Surrogate-model predictions

At the estimated r2SCAN+rVV10 level, P63/mmc SrCuAs(0001) on Fm-3m SrF2(111) shows a work of separation of 0.5 J/m2. According to estimated r2SCAN+rVV10, Fm3̄m Xe(111)/P6₃/mmc MoTe₂(0001) has a work of separation of 0.2 J/m2.